triclinic Y2Zn2TaN5 [P-1] by ML-r2SCAN -> C44 76.5 GPa
Si3Ag2Pd [P-3m1] by ML-r2SCAN -> C44 19.0 GPa